Ba6ScBi2RhO12 (R-3c) was studied in ML-r2SCAN shifted to the HSE06 gap, where its photovoltaic efficiency limit of a 0.5 μm film from direct optical transitions equals 1.5 %.